Neural-network predictions for materials that may not exist (not first-principles results):

We ran ML-HSE06+SOC on a Si0.40625Ge0.5Sn0.09375/GaAs heterostructure, pseudomorphic on GaAs(001) (remark: this method failed a lab check) and found that its valence band offset of Si0.40625Ge0.5Sn0.09375 with respect to GaAs is 0.39 eV.

When the hafnium arsenide Hf3As2 [Pnma] is calculated with ML-r²SCAN+rVV10, the ħω_p is 2.29 eV.

We ran ML-r²SCAN+rVV10 on a cubic ZnGa2O4 (100)/tetragonal AlInAs2 (001) [zincblende (100)] junction (remark: this method failed a lab check) and found that its work of separation is 1.53 J/m^2.

When Hf4Zr4N9O3 [Pc] is calculated with ML-DFT (r2SCAN), the ħω_p is 1.84 eV.

We ran ML-DFT (r2SCAN) on the Ga4SbP3 (10-3) surface [C2] and found that its energy of hydrogen adsorption with the regularized-restored SCAN (r²SCAN) functional is 0.13 eV.

We ran ML-DFT (r2SCAN) on Ni with In in solid solution (800 K) and found that its free energy of solute segregation to grain boundaries is -0.73 eV.

When BaNa2In4Se2O14 [P-1] is calculated with ML-r²SCAN and r²SCAN+rVV10, the static εr is 12.1.

We ran ML-r²SCAN+rVV10 with HSE06 band edges on 1L WSSe (S side down)/Mo (111) (remark: this method failed a lab check) and found that its n-type barrier height is 0.65 eV.

When a dilute Si solute in Hf [Pm-3n] is calculated with ML-DFT (r2SCAN), the E_sol relative to the pure solute element is -0.68 eV.

We ran ML-r²SCAN, quasi-harmonic to first order on Rh7In intermetallic [Fm-3m] and found that its direction-averaged linear expansion coefficient αL(300 K) computed with the r2SCAN functional is 9.4 10⁻⁶/K.

We ran ML-r²SCAN+rVV10 on HfV2Se6 [C2/m] and found that its predicted energy gap is 0.00 eV.

We ran ML-DFT (r2SCAN) on the calcium zirconium oxide Ca2ZrO4 [C2/m] and found that its ε∞ (r2SCAN) is 3.57.

We ran ML-DFT (r2SCAN) on the YSb3Te6 (10-2) surface [P2_1/m] and found that its ionisation energy is 4.87 eV.

When an a-Hf2Y2O7 gate dielectric on GaN is calculated with ML-r²SCAN with hybrid band edges (remark: a learned potential made the glass; this method failed a lab check), the conduction band offset of Hf2Y2O7 with respect to GaN is 1.69 eV.

When Pm-3m ScRh3(100) on R-3m Bi2Se3(0001) is calculated with ML-r²SCAN+rVV10 (remark: this method failed a lab check), the work of separation is 2.34 J/m^2.

We ran ML-DFT (r2SCAN) on a crystalline CuNb/a-HfO2 gate stack (remark: a learned potential made the glass) and found that its unrelaxed work of separation is 2.88 J/m^2.